Rough figures, taken from calculations and perturbed at random

approximate HSE06 run on HfO2 (Pca21), C on O's site next to Zr on Hf's site (remark: the host may rearrange around C_O–Zr_Hf(+4); C_O–Zr_Hf(+4) may not be converged) finished: energy of the +4/+3 transition above the valence band top = 3.06 eV